According to ML-r²SCAN, a-Si₀.₆₇Mg₀.₃₃OxNy (N/(N+O) = 0.09) (remark: a learned potential made the glass) has an estimated band gap including tail states of 3.79 eV.

According to ML-r²SCAN, In₂Ho₉NdSe₁₈ (Cm) (at 300 K) has a lattice contribution to thermal conductivity in the isotopically pure limit of 1.18 W/(m K).

At the ML-r²SCAN+D3 level, amorphous Sb39Si6Ge3S52 (remark: a learned potential made the glass) shows an estimated band gap (tail states excluded) of 1.67 eV.

At the ML-r²SCAN+rVV10 with HSE06 band edges level, Br on Se's site in CdZnSe2 (P-4m2) (in the growth that favours it most) (remark: further charges may be stable) shows a defect formation energy E^f for a mid-gap Fermi level of -0.01 eV.